# Estimates from a network trained on simulations for possibly hypothetical materials (not first-principles results)

We ran ML-DFT-HSE06 on InAlSnO5 in No. 2 and found that its electronic permittivity is 3.53.